Values estimated by a neural network for possibly hypothetical materials:

[ML-r2SCAN+rVV10] amorphous Ge71Ti29 oxide (remark: a learned potential made the glass): formation energy = -2.2 eV/atom
[ML-DFT-r2SCAN] Ti₅Ag₂Al [I4/mmm]: energy of formation = -0.1 eV/atom
[ML-DFT-r2SCAN] Ni₃GaAl₂ [P4/mmm]: shear modulus = 73 GPa
[ML-r2SCAN+rVV10] amorphous B49N23H15C13 at 1.993 g/cm³ (remark: a learned potential made the glass): Young's modulus = 173 GPa